Properties predicted by machine learning for materials that may not exist (not simulated directly)

Calculations on interstitial N in NiPt4S5 (P42/mmc) with an ML model of the study of a defect (r²SCAN, against HSE06's band edges) (remark: further charges may be stable) yield a defect's formation energy in mid-gap, under the growth that favours it of 3.93 eV.